Estimated by a model fitted to DFT

At the ML-HSE06 level, substitutional As on the N site with Sc substituting for Al as its nearest neighbour in wurtzite AlN shows a binding energy associated with As_N(0) + Sc_Al(0) → As_N–Sc_Al(0) of -0.05 eV.

According to ML-estimated HSE06, the C_N-Y_Ga complex in wurtzite GaN (P63mc) has a fixed-charge binding energy (q = +3) of 0.8 eV.

According to estimated HSE06, the In_Al-In_Al pair in α-Al2O3 has a charge-neutral pair binding energy of 0.02 eV.

At the ML-HSE06 level, the 1NN complex of the P-on-C substitution with the H_C substitutional defect in diamond (C) shows a binding energy associated with H_C(-1) + P_C(+1) → H_C–P_C(0) of 3.18 eV.

At the ML-predicted r2SCAN level, interstitially diffusing W with charge +4 in β-Ga2O3 shows a hopping barrier for long-range diffusion of 1.49 eV.

At the estimated HSE06 level, a tungsten atom occupying a gallium site beside titanium in place of one zinc atom in crystalline InGaZnO4, with Ga and Zn ordered in rows (remark: shallow levels aren't counted) shows a transition level above valence band (+3/+2) of 2.86 eV.

According to ML-estimated HSE06, the I_N-Nb_B pair in h-BN (P63/mmc) has a binding energy (positive if they attract) (I_N(+1) + Nb_B(0) → I_N–Nb_B(+1)) of 2.76 eV.

At the ML-estimated HSE06 level, Lu substituting for Hf paired with W on the Hf site in HfO2 (Pca21) shows a fixed-charge binding energy for Lu_Hf(-1) + W_Hf(0) → Lu_Hf–W_Hf(-1) of 0.06 eV.

At the surrogate HSE06 level, the nearest-neighbour configuration of the Cl_C substitutional defect and Cl occupying one C site in 4H-SiC shows a stabilization energy of the pair in Cl_C(+1) + Cl_C(+2) → Cl_C–Cl_C(+3) of 0.07 eV.

According to ML-HSE06, the 1NN complex of Mg occupying one Zr site with the S_O substitutional defect in HfZrO4 (Pc) (an ordered alloy) has an energy gain upon Mg_Zr(-2) + S_O(0) → Mg_Zr–S_O(-2) of 0.53 eV.

At the ML-predicted HSE06 level, the first-neighbour pair formed by one Co atom in an interstitial position and Sr occupying one Ga site in zinc-blende GaP (F-43m) (remark: shallow levels aren't counted) shows a (0/-1) level measured from the valence band maximum of 2.22 eV.

At the estimated HSE06 hybrid DFT level, the complex formed by a substitutional P impurity and an interstitial vanadium atom in diamond cubic Si shows a binding energy of the complex (positive if bound) for P(Si)⁺ + vanadium(i)⁰ + e⁻ → (P(Si)-vanadium(i))⁰ of 0.51 eV.

At the ML-HSE06 level, a vacancy of B next to interstitial Cl in cubic BAs shows a binding energy (positive if they attract) (between neutral defects) of 2.9 eV.

At the surrogate HSE06 level, the Y_Si-Zn_Si complex in β-Si3N4 shows a fixed-charge binding energy for Y_Si(0) + Zn_Si(0) → Y_Si–Zn_Si(0) of 0.93 eV.

At the ML-predicted HSE06 level, the Be_Zr-C_O pair in monoclinic ZrO2 (P21/c) (remark: shallow levels aren't counted) shows a thermodynamic +2/0 level above the valence band of 3.57 eV.

At the surrogate HSE06 level, N interstitial in the +1 charge state in tetragonal SrTiO3 shows a long-range migration barrier of 1.15 eV.